{"formula": "Fm-3m La(100) on R-3c Al2O3(01-12), fit 2", "xc": "ML-r²SCAN+rVV10 with HSE06 band edges", "remark": "this method failed a lab check", "electron barrier [eV]": 3.06}
{"formula": "Sc2O3", "sg": "Ia-3, cubic", "case": "Zr substituting for Sc (Zr_Sc), in the growth environment that most promotes this defect", "xc": "ML-r²SCAN with HSE06 band edges", "remark": "further charges may be stable", "formation energy with Fermi level in mid gap [eV]": -1.50}
{"formula": "YbPb3", "sg": "P6122, hexagonal", "xc": "ML-r2SCAN", "shear modulus [GPa]": 15.4}
{"formula": "Pr3Re2O9 (11-1) surface", "sg": "P-1, triclinic", "xc": "ML-r2SCAN", "surface energy [J/m²]": 1.03}
{"formula": "solid solution of yttrium in gold at a temperature of 450 K", "xc": "ML-r2SCAN", "free energy of segregation to grain boundaries [eV]": -0.48}
{"formula": "Ba3Na4Lu3Cu3S19", "sg": "Cmcm", "xc": "an ML model of an optimally tuned hybrid with spin-orbit coupling", "estimated band gap [eV]": 2.44}
{"formula": "P4/nmm BiOCl(001) on I41md NbAs(101)", "xc": "ML-r²SCAN+rVV10", "remark": "this method failed a lab check", "work of separation [J/m²]": 0.58}
{"formula": "Ni", "sg": "Im-3m, cubic", "case": "isolated Ir solute atom", "xc": "ML-r2SCAN", "heat of solution from its element [eV]": 0.19}
{"formula": "K2TlInS4", "sg": "C2, monoclinic", "xc": "ML-HSE06", "energy of formation [eV per atom]": -0.84}
{"formula": "a-S69Se31", "xc": "ML-r²SCAN+rVV10", "remark": "a learned potential made the glass", "density [g/cm³]": 2.71}
{"formula": "Al0.125Ga0.875As0.6875P0.3125/GaAsP (P content 25%) heterojunction (substrate: GaAs(110))", "xc": "ML-HSE06 with spin–orbit coupling", "remark": "this method failed a lab check", "electron barrier from the first layer into the second [eV]": -0.10}
{"formula": "W(110) on top of YVO4(100)", "xc": "ML-r²SCAN+rVV10 with HSE06 band edges", "electron barrier [eV]": 0.39}
{"formula": "Be3VN3", "sg": "P-6m2, hexagonal", "case": "H interstitial (H_i)", "xc": "ML-HSE06", "remark": "further charges may be stable", "transition level above valence band (+1/0) [eV]": 1.26}
{"formula": "BaSrRh2Au2F2", "sg": "P4/nmm", "xc": "ML-r2SCAN", "estimated band gap [eV]": 0.00}
{"formula": "ML MoSe2 contacted by Cu3Au(111)", "xc": "ML-r²SCAN+rVV10 with HSE06 band edges", "remark": "this method failed a lab check", "electron barrier [eV]": 0.63}
{"formula": "In3NBr", "sg": "R3m, rhombohedral", "xc": "ML-r2SCAN", "estimated band gap [eV]": 0.00}